These calculated values have been blurred a little, so none is exact

crystal; case; theory; energy of the +1/0 transition above the valence band top [eV]
polar orthorhombic HfO2; N occupying one O site paired with a single F atom replacing O at nearest-neighbour distance; approximate HSE06; 1.53